Every entry in this file is a machine-learned estimate of what the listed functional would return, not a calculated or measured result. Some random noise has been added.

With the ML-r²SCAN functional, the work of separation for the gold(111)/tungsten monoboride (112) junction incorporating H at 1/2 monolayer coverage (remark: not checked against measurements) works out to 1.0 J m⁻².
Density functional theory with ML-r²SCAN puts the minimum segregation energy (interface minus semiconductor interior, at the most favourable site) for an interstitial Zr atom at the silicon(001) face beneath a layer of platinum (fcc) (remark: an idealized interface) at -3.29 eV.
The ML-r2SCAN+rVV10 functional places the relaxed work of separation (cost per unit area of detaching the film, with the impurity on the more favourable face) for the palladium(111)/polar orthorhombic hafnia-structured zirconia(110) interface after the addition of 6.7e14 Zr atoms per square centimetre (remark: this method failed a lab check: a work of adhesion's change between two substrates) at 2.3 J m⁻².
The entry for Fe on Ga's site next to interstitial Au in zinc-blende GaP (F-43m) records the ML-HSE binding energy (positive if they attract) (between neutral defects) as 0.8 eV.
For a system consisting of interstitial W at the interface that silicon(001) forms with a-Zr₀.₇La₀.₃O₁.₈₅ (remark: an idealized interface; a learned potential made the glass), the ML-r²SCAN interfacial dopant segregation energy is 0.1 eV.
This section concerns the defect in diamond-cubic Ge made by adding an extra Au atom between lattice sites to the vacancy-dopant cluster Si3V (remark: all defects neutral), whose interstitial trapping energy in ML-HSE is 5.32 eV.
The ML-HSE number for the pairing energy for neutral defects (positive means attraction) of Cu on Ge's site next to interstitial Ti in alpha-quartz GeO2 (P3121) is about 6.5 eV.
When the silver(001)/molybdenum dioxide (100) boundary decorated with a sheet density of 8.5e14 Si atoms per cm² (remark: not checked against measurements) is treated with ML-r²SCAN, the film-substrate work of separation (including relaxation, with the impurity remaining on the surface where it is more stable) is about 1.2 J m⁻².
Based on ML-r2SCAN+rVV10, the relaxed adhesion energy (work per area to split the interface, minimized over which surface keeps the impurity) for baddeleyite-structured zirconia(001) covered first with C at a coverage of 0.60 ML and then with nickel(111) (remark: this method failed a lab check: a work of adhesion's change between two substrates) is estimated at 0.8 J m⁻².
Using ML-r²SCAN, we find that the interfacial work of separation (both surfaces relaxed, impurity retained by the one that binds it more strongly) for the rhodium(001)/O-terminated PdCoO₂(0001) boundary decorated with Ti at a dose of 1.1e15 cm^-2 (remark: not checked against measurements) is about 5.6 J m⁻².
For the rhenium(0001)/magnesium oxide (110) junction incorporating 10.3 atoms of C per square nanometre (remark: not checked against measurements), ML-r²SCAN gives the work of adhesion (energy per area to part the interface into relaxed surfaces, leaving the impurity where the energy is lower) as 2.2 J m⁻².
